Estimated by a model fitted to DFT

crystal & symmetry & system & method & remark & result \\
\hline
InGaZnO4 & P2/m & 1NN complex of the Ga_Zn substitutional defect with Re at a site normally held by Zn, an ordered alloy & ML-predicted HSE06 & shallow levels aren't counted & +3/+2 ionization level above the VBM 2.26 eV \\
molybdenite (MoS2) & P63/mmc & Y_Mo-Cu_i pair & surrogate HSE06 & shallow levels aren't counted & 0/-1 level relative to the VBM 0.28 eV \\
α-Al2O3 & R-3c & nearest-neighbor pair of Na on the Al site and a C_Al substitution & ML-estimated HSE06 & shallow levels aren't counted & position of the -2/-3 level above the VBM 5.87 eV \\
monoclinic HfO2 & - & complex of the O monovacancy and a single N interstitial at nearest-neighbour separation & estimated HSE06 & shallow levels aren't counted & transition level above valence band (+5/+4) 0.64 eV \\
4H-carborundum & - & In substitutional on C neighboring a vanadium substitutional on Si & surrogate HSE & shallow levels aren't counted & E(-1/-2) - E$_{VBM}$ 2.9 eV \\
alpha-quartz GeO2 & P3121 & empty Ge lattice site in the first coordination shell of an extra Cu atom between lattice sites & estimated HSE06 & shallow levels aren't counted & location of ε(-2/-3) above the valence band edge 4.29 eV \\
hexagonal GaN & - & first-neighbour pair formed by Si substituting for N and one Mn atom in place of a host Ga atom & surrogate HSE06 & shallow levels aren't counted & ε(+5/+4) − E_V 0.04 eV \\
hexagonal La2O3 & - & nearest-neighbor pair of an Y_La substitution and C replacing a La atom & surrogate HSE06 & shallow levels aren't counted & +1/-3 ionization level above the VBM 4.05 eV \\
HfZrO4 & Pc & W on Hf's site next to Zn on Hf's site, an ordered alloy & ML-HSE06 & shallow levels aren't counted & transition level above valence band (-1/-2) 3.87 eV \\
monoclinic ZrO2 & - & Cu on the Zr sublattice directly beside substitutional La on the Zr site & ML-HSE06 & shallow levels aren't counted & position of the -1/-2 level above the VBM 1.48 eV \\
beta-Ga2O3 & C2/m & Zr at a site normally held by Ga immediately neighbouring a single Re atom replacing Ga & ML-estimated HSE06 & shallow levels aren't counted & position of the +3/+2 level above the VBM 2.15 eV \\
wurtzite AlN & - & H_i interstitial next to a manganese interstitial & estimated HSE06 & shallow levels aren't counted & thermodynamic charge transition level (+3/+2) from the valence band 1.09 eV \\
ZB GaAs & - & Se-on-As substitution immediately neighbouring C substituting for Ga & ML-HSE06 & shallow levels aren't counted & position of the +2/0 level above the VBM 0.57 eV \\
β-Si3N4 & - & B on Si's site next to Na on Si's site & ML-predicted HSE06 & shallow levels aren't counted & -2/-3 level relative to the VBM 2.63 eV \\
2H-WSe2 & P63/mmc & complex of the S-on-Se substitution and one K atom in place of a host W atom at nearest-neighbour separation & estimated HSE06 & shallow levels aren't counted & position of the -3/-4 level above the VBM 1.42 eV \\
α-quartz SiO2 & - & extra Na atom between lattice sites with the Cu_i defect as its nearest neighbour & ML-predicted HSE06 & shallow levels aren't counted & +3/+2 thermodynamic level (from VBM) 0.91 eV \\
hafnon, HfSiO4 & - & Ta replacing a Hf atom beside substitutional Sr on the Si sublattice & ML-estimated HSE06 & shallow levels aren't counted & ε(+1/0) above the valence band maximum 1.67 eV \\
wurtzite ZnO & - & complex of substitutional Nb on the Zn sublattice and a K_i interstitial & estimated HSE06 & shallow levels aren't counted & +4/+3 ionization level above the VBM 1.14 eV \\
bixbyite Y2O3 & - & Mg on Y's site next to Mg on Y's site & estimated HSE06 & shallow levels aren't counted & thermodynamic 0/-2 level above the valence band 1.54 eV \\
silicon & - & Be on Si's site next to interstitial O & ML-estimated HSE06 & shallow levels aren't counted & transition level above valence band (-1/-2) 0.34 eV \\
rhombohedral perovskite lanthanum aluminium oxide & - & complex formed by a vanadium interstitial defect and a fluorine-on-oxygen substitution & ML-HSE06 hybrid DFT & shallow levels aren't counted & transition level above valence band (+3/+2) 3.2 eV \\
bulk 2H-WS2 & - & Ti on W's site next to W on S's site & estimated HSE06 & shallow levels aren't counted & -1/-2 level, VBM-referenced 0.71 eV \\
fluorite CeO2 & - & substitutional Fe on the Ce site immediately neighbouring Ge at a site normally held by Ce & ML-estimated HSE06 & shallow levels aren't counted & -1/-2 charge-state transition energy above the VBM 2.49 eV \\
BN & F-43m & C_B-Sn_B complex & ML-HSE06 & shallow levels aren't counted & transition level above valence band (+2/0) 3.89 eV \\
zinc-blende CdTe & F-43m & complex of C on the Cd site and interstitial Cl & ML-HSE06 & shallow levels aren't counted & thermodynamic +3/+1 level above the valence band 0 eV \\
tetragonal rutile SnO2 & - & complex of a N_O substitution and interstitial Cl & surrogate HSE06 & shallow levels aren't counted & position of the +6/+5 level above the VBM 0.2 eV \\